Estimated by a model fitted to DFT

Crystal, Functional, Ideal work of separation [J/m²]
Pnnm Zr2Se(010) on Imm2 Cu2SnTe3(010), ML-r2SCAN+rVV10, 2.06